| crystal | symmetry | case | method | formation energy [eV] |
|---|---|---|---|---|
| Al3 In1 O6 | R-3 | neutral vacant O site (Va(O)), O-rich | ML-r²SCAN | 5.4 |
| Ba6 Ga3 I3 Se8 Sr3 Te4 | P1 | neutral vacant I site (Va(I)), I-rich | ML-r2SCAN+rVV10 | 3.4 |
| Bi1 Ni3 Te4 | P-1 | neutral vacant Ni site (Va(Ni)), Ni-rich | ML-r2SCAN+rVV10 | 0.3 |
| Be1 S5 Sr2 Zr1 | Cmc2_1 | neutral vacant Be site (Va(Be)), Be-rich | ML-r²SCAN | 3.9 |
| Ba1 O13 S3 Sc2 | Pnma | neutral vacant O site (Va(O)), O-rich | ML-r²SCAN | 3.0 |
| Cr1 Ir2 Sc1 | Fm-3m | neutral vacant Ir site (Va(Ir)), Ir-rich | ML-r²SCAN | 1.2 |
| C12H10Br2O3 | P-1 | neutral H vacancy, H-rich | ML-r2SCAN+rVV10 | 1.9 |
| C5 Sc1 W4 | Amm2 | neutral vacant C site (Va(C)), C-rich | ML-r²SCAN | 1.3 |
| Ca15Bi32SnO64 | C2/m | neutral Bi vacancy, Bi-rich | ML-r2SCAN+rVV10 | 0.7 |
| Mg1 Sr1 | Pm-3m | neutral vacant Mg site (Va(Mg)), Mg-rich | ML-r²SCAN | 0.5 |
| Ge2 Ni1 Sr1 | Cmcm | neutral vacant Ge site (Va(Ge)), Ge-rich | ML-r²SCAN | 1.5 |
| InGeSe3 | P-31m | neutral Ge vacancy, Ge-rich | ML-r2SCAN+rVV10 | 2.2 |
| Ag1 In1 Mg2 S4 | Pmn2_1 | neutral vacant Ag site (Va(Ag)), Ag-rich | ML-r2SCAN+rVV10 | 1.8 |
| bismuth triborate | C2 | neutral vacant B site (Va(B)), B-rich | ML-r2SCAN+U | 9.7 |
| beryllium aluminate | P-1 | neutral vacant O site (Va(O)), O-rich | ML-HSE06 | 7.1 |
| Ac2 Al1 Fe1 O6 | P4/mbm | neutral vacant O site (Va(O)), O-rich | ML-r2SCAN+U | 5.1 |